Output of a DFT surrogate.

CaSi on ZnO(0001) was studied in ML-DFT-r2SCAN, where its interfacial energy per unit area (γ<sub>int</sub>) equals -3.49 J/m^2. Within ML-DFT-r2SCAN, Mg<sub>2</sub>Cu on top of 4H-SiC(0001) is found to have an interfacial energy per unit area (γ<sub>int</sub>) of 1.46 J/m^2. Within ML-DFT-r2SCAN, TiCo<sub>2</sub> on top of InGaP<sub>2</sub>(110) is found to have an interfacial energy per unit area (γ<sub>int</sub>) of 0.53 J/m^2. Fe<sub>2</sub>As on top of CdTe(110) was studied in ML-DFT-r2SCAN, where its interfacial energy per unit area (γ<sub>int</sub>) equals 1.46 J/m^2. Within ML-DFT-r2SCAN, IrGe on top of BeTe(001) is found to have an interfacial energy per unit area (γ<sub>int</sub>) of 1.12 J/m^2. ScPd on top of Si(110), with interfacial Au was studied in ML-DFT-r2SCAN, where its interfacial energy per unit area (γ<sub>int</sub>) equals 0.16 J/m^2. NbO on top of InP(001) was studied in ML-DFT-r2SCAN, where its interfacial energy per unit area (γ<sub>int</sub>) equals -0.39 J/m^2. Within ML-DFT-r2SCAN, Zr<sub>2</sub>Si on top of β-Ga<sub>2</sub>O<sub>3</sub>(100) is found to have an interfacial energy per unit area (γ<sub>int</sub>) of -2.93 J/m^2. Within ML-DFT-r2SCAN, CaBi<sub>2</sub> on top of CdSe(000-1) is found to have an interfacial energy per unit area (γ<sub>int</sub>) of -1.12 J/m^2. Ca<sub>2</sub>In on top of AlGaAs<sub>2</sub>(110) was studied in ML-DFT-r2SCAN, where its interfacial energy per unit area (γ<sub>int</sub>) equals -0.86 J/m^2. HfIr<sub>3</sub> on top of O-terminated diamond(001) was studied in ML-DFT-r2SCAN, where its interfacial energy per unit area (γ<sub>int</sub>) equals -2.12 J/m^2. Ta<sub>2</sub>Co on top of InAlAs<sub>2</sub>(001) was studied in ML-DFT-r2SCAN, where its interfacial energy per unit area (γ<sub>int</sub>) equals 0.80 J/m^2. Within ML-DFT-r2SCAN, RuO<sub>2</sub> on top of CdSe(0001) is found to have an interfacial energy per unit area (γ<sub>int</sub>) of 0.31 J/m^2. Within ML-DFT-r2SCAN, HfN on top of GaP(001) is found to have an interfacial energy per unit area (γ<sub>int</sub>) of 1.17 J/m^2. Within ML-DFT-r2SCAN, Nb<sub>4</sub>N<sub>5</sub> on top of AlAs(001) is found to have an interfacial energy per unit area (γ<sub>int</sub>) of 1.27 J/m^2. Within ML-DFT-r2SCAN, W on top of ZnO(0001) is found to have an interfacial energy per unit area (γ<sub>int</sub>) of -0.11 J/m^2. ScPt3 on Si(111), with segregated Ga was studied in ML-DFT-r2SCAN, where its interfacial energy per unit area (γ<sub>int</sub>) equals -0.03 J/m^2. Fe on top of ZnO(0001) was studied in ML-DFT-r2SCAN, where its interfacial energy per unit area (γ<sub>int</sub>) equals 3.45 J/m^2. TiRe on top of CdS(0001) was studied in ML-DFT-r2SCAN, where its interfacial energy per unit area (γ<sub>int</sub>) equals -0.22 J/m^2. VGe<sub>2</sub> on top of InGaAs<sub>2</sub>(110) was studied in ML-DFT-r2SCAN, where its interfacial energy per unit area (γ<sub>int</sub>) equals 1.06 J/m^2. Within ML-DFT-r2SCAN, Dy on top of AlN(0001) is found to have an interfacial energy per unit area (γ<sub>int</sub>) of 0.08 J/m^2. Hf<sub>2</sub>Au on top of F-terminated diamond(001) was studied in ML-DFT-r2SCAN, where its interfacial energy per unit area (γ<sub>int</sub>) equals -2.32 J/m^2. Within ML-DFT-r2SCAN, YRh<sub>5</sub> on top of ZnTe(001) is found to have an interfacial energy per unit area (γ<sub>int</sub>) of -0.36 J/m^2. Within ML-DFT-r2SCAN, MnSi on top of AlAs(001) is found to have an interfacial energy per unit area (γ<sub>int</sub>) of 2.36 J/m^2. BeCu on InGaP2(110) was studied in ML-DFT-r2SCAN, where its interfacial energy per unit area (γ<sub>int</sub>) equals 1.15 J/m^2. Within ML-DFT-r2SCAN, LaTe on top of AlSb(001) is found to have an interfacial energy per unit area (γ<sub>int</sub>) of 0.07 J/m^2. TaRh<sub>3</sub> on top of AlN(0001) was studied in ML-DFT-r2SCAN, where its interfacial energy per unit area (γ<sub>int</sub>) equals 2.38 J/m^2. Within ML-DFT-r2SCAN, NbRh<sub>3</sub> on top of CdS(10-10) is found to have an interfacial energy per unit area (γ<sub>int</sub>) of 0.96 J/m^2. TaSi<sub>2</sub> on top of GaN(000-1) was studied in ML-DFT-r2SCAN, where its interfacial energy per unit area (γ<sub>int</sub>) equals 1.77 J/m^2. Within ML-DFT-r2SCAN, AuAl<sub>2</sub> on top of c-BN(110) is found to have an interfacial energy per unit area (γ<sub>int</sub>) of 3.30 J/m^2. Zr on top of H-terminated diamond(110) was studied in ML-DFT-r2SCAN, where its interfacial energy per unit area (γ<sub>int</sub>) equals 0.89 J/m^2. Within ML-DFT-r2SCAN, ErPt<sub>3</sub> on top of α-Ga<sub>2</sub>O<sub>3</sub>(0001) is found to have an interfacial energy per unit area (γ<sub>int</sub>) of 0.12 J/m^2.